ML-HSE06 + SOC gives the CdTe/Cd0.5625Hg0.4375Te heterojunction on a (110) CdTe substrate (remark: this method failed a lab check) a conduction band lineup (Hg0.4375Cd0.5625Te measured from CdTe) of -0.54 eV.
ML-HSE06 + SOC predicts that the InP0.375As0.625/Ga0.9375In0.0625Sb heterojunction on a (001) InAs0.6875Sb0.3125 substrate (remark: this method failed a lab check) has a conduction band lineup (In0.0625Ga0.9375Sb measured from InAs0.625P0.375) of 0.58 eV.
ML-HSE06 + SOC predicts that CdTe/Cd0.25Mg0.75Te on InSb(001) (remark: this method failed a lab check) has a conduction band lineup (Cd0.25Mg0.75Te measured from CdTe) of 0.69 eV.
ML-HSE06 + SOC predicts that Si0.125Ge0.78125Sn0.09375/Ge on Ge(110) (remark: this method failed a lab check) has a conduction band lineup (Ge measured from Si0.125Ge0.78125Sn0.09375) of 0.06 eV.
ML-HSE06 + SOC predicts that the ZnO/In0.1875Al0.1875Ga0.625N heterojunction on a (0001) In0.25Al0.75N substrate (remark: this method failed a lab check) has a conduction band lineup (In0.1875Al0.1875Ga0.625N measured from ZnO) of 0.07 eV.
ML-HSE06 + SOC gives the AlSb0.3125As0.6875/In0.625Al0.375P0.5Sb0.5 heterojunction on a (001) In0.0625Al0.9375Sb substrate (remark: this method failed a lab check) a conduction band lineup (In0.625Al0.375P0.5Sb0.5 measured from AlAs0.6875Sb0.3125) of 0.06 eV.
ML-HSE06 + SOC gives the Cd0.8125Zn0.1875Se/Hg0.1875Cd0.125Mg0.6875Se heterojunction on a (110) GaSb substrate (remark: this method failed a lab check) a conduction band lineup (Hg0.1875Cd0.125Mg0.6875Se measured from Zn0.1875Cd0.8125Se) of 0.35 eV.
ML-HSE06 + SOC gives ZnS0.0625Se0.9375/Al0.0625Ga0.9375As0.75Sb0.25 on In0.375Al0.625As(001) (remark: this method failed a lab check) a conduction band lineup (Al0.0625Ga0.9375As0.75Sb0.25 measured from ZnS0.0625Se0.9375) of -0.14 eV.
ML-HSE06 + SOC predicts that CdS0.8125Se0.1875/ZnSe0.5Te0.5 on Zn0.25Cd0.75Se(001) (remark: this method failed a lab check) has a conduction band lineup (ZnSe0.5Te0.5 measured from CdS0.8125Se0.1875) of 0.88 eV.
ML-HSE06 + SOC gives the Ga0.5In0.5Sb/Ga0.6875Al0.3125Sb heterojunction on a (001) InAs substrate (remark: this method failed a lab check) a conduction band lineup (Al0.3125Ga0.6875Sb measured from In0.5Ga0.5Sb) of 0.38 eV.
ML-HSE06 + SOC gives GaAs0.9375P0.0625/GaAs0.6875Sb0.3125 on In0.375Ga0.625As(001) (remark: this method failed a lab check) a conduction band lineup (GaAs0.6875Sb0.3125 measured from GaAs0.9375P0.0625) of 0.06 eV.
ML-HSE06 + SOC predicts that the Ga0.6875In0.3125As/Mg0.125Zn0.875Se heterojunction on a (001) In0.25Ga0.75As substrate (remark: this method failed a lab check) has a conduction band lineup (Zn0.875Mg0.125Se measured from In0.3125Ga0.6875As) of 0.50 eV.
ML-HSE06 + SOC predicts that the GaP0.125As0.875/GaAs heterojunction on a (001) InAs substrate (remark: this method failed a lab check) has a conduction band lineup (GaAs measured from GaAs0.875P0.125) of -0.01 eV.
ML-HSE06 + SOC gives the ZnO/Mg0.1875Cd0.1875Zn0.625O heterojunction on a (0001) Mg0.0625Zn0.9375O substrate (remark: this method failed a lab check) a conduction band lineup (Mg0.1875Cd0.1875Zn0.625O measured from ZnO) of -0.21 eV.
ML-HSE06 + SOC predicts that In0.8125Ga0.1875As/GaAs on GaAs(001) (remark: this method failed a lab check) has a conduction band lineup (GaAs measured from In0.8125Ga0.1875As) of 0.55 eV.
ML-HSE06 + SOC predicts that the In0.375Ga0.625As0.875Sb0.125/InAs heterojunction on a (001) Al0.1875Ga0.8125P substrate (remark: this method failed a lab check) has a conduction band lineup (InAs measured from In0.375Ga0.625As0.875Sb0.125) of -0.43 eV.